Surrogate-model predictions

ZrO2 in P42/nmc, S migration by the vacancy mechanism, tetragonal, on O's site, paired with a vacancy of O, charge +2 / ML-HSE06 / migration barrier: 2.06 eV